Calculated results with some random noise added

[approximate HSE06] 4H-SiC, Mg at a Si site paired with an O interstitial: transition level above valence band (+1/0) = 0.05 eV
[approximate HSE06] α-Al2O3, nearest-neighbor pair of gallium in place of one aluminum atom and a C_O substitution: energy of the +2/0 transition above the valence band top = 2.91 eV
[approximate HSE06] α-quartz SiO2, S_O-Zr_Si pair (remark: some electrons of S_O–Zr_Si(-2) may be the host's own): thermodynamic -1/-2 level above the valence band = 7.11 eV